# Learned estimates of DFT results for known or invented materials (not simulated directly)

When a v_Li center in KLi4O5Ta [P-1] is calculated with ML-hybrid DFT (HSE06) (remark: further charges may be stable), the E(+/0) - E_VBM is 0.51 eV.
When a S_O center in C18H14BrNO [P2_1] is calculated with ML-hybrid DFT (HSE06) (remark: further charges may be stable), the E(+/0) - E_VBM is 0.11 eV.
We ran ML-hybrid DFT (HSE06) on a Sr_Ag center in Ag10O13Si4 [P-1] (remark: further charges may be stable) and found that its E(+/0) - E_VBM is 1.60 eV.
We ran ML-hybrid DFT (HSE06) on Pr on Ca's site in Ba4CaO5 [I4/m] (remark: further charges may be stable; 4f levels left out) and found that its E(+/0) - E_VBM is 3.48 eV.
When a v_Se center in Al2MgSe4 [Cmcm] is calculated with ML-hybrid DFT (HSE06) (remark: further charges may be stable), the E(+/0) - E_VBM is 1.19 eV.
We ran ML-r2SCAN with HSE06 band edges on a Mo_As center in As2O9Zn4 [P2_1/c] (remark: further charges may be stable) and found that its E(+/0) - E_VBM is 3.18 eV.
We ran ML-hybrid DFT (HSE06) on F on S's site in CuGeAsS [R3m] (remark: further charges may be stable) and found that its E(+/0) - E_VBM is 0.35 eV.
We ran ML-DD-RSH-CAM on vanadium at the gallium position in ordered Ga0.5Al0.5F3 [R-3] (remark: further charges may be stable) and found that its E(+/0) - E_VBM is 5.23 eV.